# Predictions of a model fitted to DFT for materials that may not exist (not calculations)

zircon-type HfSiO4(101) with a TiN(001) overlayer; ML-r2SCAN+rVV10 with HSE06 band edges; Schottky barrier to the conduction band: 2.81 eV
fluorite-type SrF2(111) with a RuAl(110) overlayer; ML-r2SCAN+rVV10 with HSE06 band edges; Schottky barrier to the conduction band: 3.27 eV
orthorhombic perovskite-type CaSnO3(001) with a CuAu(101) overlayer; ML-r2SCAN+rVV10 with HSE06 band edges; Schottky barrier to the conduction band: 1.07 eV
orthorhombic perovskite-type LaScO3(001) with a CuZn(110) overlayer; ML-r2SCAN+rVV10 with HSE06 band edges; Schottky barrier to the conduction band: 2.51 eV
rhombohedral perovskite-type LaAlO3(10−14) with a Ni(111) overlayer; ML-r2SCAN+rVV10 with HSE06 band edges; Schottky barrier to the conduction band: 1.67 eV
Pd(001) on AlPO4(10−12) (berlinite structure); ML-r2SCAN+rVV10 with HSE06 band edges; Schottky barrier to the conduction band: 3.34 eV
rhombohedral perovskite-type LaAlO3(10−14) with a Ga(010) overlayer; ML-r2SCAN+rVV10 with HSE06 band edges; Schottky barrier to the conduction band: 1.44 eV
zinc blende-type BP(110) with a Rh(001) overlayer; ML-r2SCAN+rVV10 with HSE06 band edges; Schottky barrier to the conduction band: 1.52 eV
wurtzite-type GaN(11−20) with a K(110) overlayer; ML-r2SCAN+rVV10 with HSE06 band edges; Schottky barrier to the conduction band: 0.61 eV
Cu(001) on MgF2(100) (rutile structure); ML-r2SCAN+rVV10 with HSE06 band edges; Schottky barrier to the conduction band: 2.56 eV
β-YF3-type YF3(111) with an Al(001) overlayer; ML-r2SCAN+rVV10 with HSE06 band edges; Schottky barrier to the conduction band: 3.42 eV
zircon-type ZrSiO4(100) with a Hf(0001) overlayer; ML-r2SCAN+rVV10 with HSE06 band edges; Schottky barrier to the conduction band: 1.55 eV
Al3Sc(111) on SnO2(110) (rutile structure); ML-r2SCAN+rVV10 with HSE06 band edges; Schottky barrier to the conduction band: -0.50 eV
Ga2O3(11−20) (corundum type) with a Cu3Au(111) overlayer; ML-r2SCAN+rVV10 with HSE06 band edges; Schottky barrier to the conduction band: 0.84 eV
rock salt-type NaF(001) with a Ga(010) overlayer; ML-r2SCAN+rVV10 with HSE06 band edges; Schottky barrier to the conduction band: 4.67 eV
rock salt-type BaO(001) with a Tl(0001) overlayer; ML-r2SCAN+rVV10 with HSE06 band edges; Schottky barrier to the conduction band: 1.44 eV
Ir(111) on NaTaO3(001) (orthorhombic perovskite structure); ML-r2SCAN+rVV10 with HSE06 band edges; Schottky barrier to the conduction band: 0.77 eV
X2 oxyorthosilicate-type Y2SiO5(001) with a Pt3Sn(111) overlayer; ML-r2SCAN+rVV10 with HSE06 band edges; Schottky barrier to the conduction band: 3.88 eV
TiO2-terminated cubic perovskite-type SrTiO3(001) with a Bi(0001) overlayer; ML-r2SCAN+rVV10 with HSE06 band edges; Schottky barrier to the conduction band: 0.77 eV
W(110) on Sb2O3(100) (valentinite structure); ML-r2SCAN+rVV10 with HSE06 band edges; Schottky barrier to the conduction band: 1.22 eV
Rh(001) on MgAl2O4(001) (spinel structure); ML-r2SCAN+rVV10 with HSE06 band edges; Schottky barrier to the conduction band: 3.58 eV
B-type pentoxide-type Nb2O5(111) with a Re(0001) overlayer; ML-r2SCAN+rVV10 with HSE06 band edges; Schottky barrier to the conduction band: 0.57 eV
Al-terminated γ-LiAlO2-type LiAlO2(101) with a TiN(001) overlayer; ML-r2SCAN+rVV10 with HSE06 band edges; Schottky barrier to the conduction band: 2.11 eV
fluorite-type SrF2(111) with a Be(0001) overlayer; ML-r2SCAN+rVV10 with HSE06 band edges; Schottky barrier to the conduction band: 3.60 eV
rock salt-type NaCl(110) with an Os(0001) overlayer; ML-r2SCAN+rVV10 with HSE06 band edges; Schottky barrier to the conduction band: 2.84 eV
Sc(0001) on YAlO3(010) (orthorhombic perovskite structure); ML-r2SCAN+rVV10 with HSE06 band edges; Schottky barrier to the conduction band: 2.88 eV
rock salt-type NaCl(110) with a Zn(0001) overlayer; ML-r2SCAN+rVV10 with HSE06 band edges; Schottky barrier to the conduction band: 2.83 eV
rock salt-type ScN(001) with a Rh(111) overlayer; ML-r2SCAN+rVV10 with HSE06 band edges; Schottky barrier to the conduction band: 0.10 eV
Mo(110) on Si3N4(10−10) (β-silicon nitride structure); ML-r2SCAN+rVV10 with HSE06 band edges; Schottky barrier to the conduction band: 3.24 eV
Zr(0001) on MgWO4(010) (wolframite structure); ML-r2SCAN+rVV10 with HSE06 band edges; Schottky barrier to the conduction band: 0.55 eV
K-terminated cubic perovskite-type KMgF3(001) with a TiN(001) overlayer; ML-r2SCAN+rVV10 with HSE06 band edges; Schottky barrier to the conduction band: 3.04 eV
fluorite-type SrF2(110) with a Sn(100) overlayer; ML-r2SCAN+rVV10 with HSE06 band edges; Schottky barrier to the conduction band: 3.90 eV